A fitted model's guesses for real and hypothetical materials

* FeLa₂MoO₆ (P2₁/c): ML-HSE06 lead of parallel spins over the best other order -95 meV per magnetic atom
* IrO₆Sr₂Ti (Fm3̄m), (1 1 1) facet: ML-r2SCAN tensile surface stress averaged over directions -1.16 N/m
* Nd3TaSe4 (Pnma): ML-r²SCAN+rVV10 mean phonon frequency 131 cm-1
* AsO₁₀V₃ (P4̄m2): ML-r2SCAN vibrational free energy (600 K) -22 meV/atom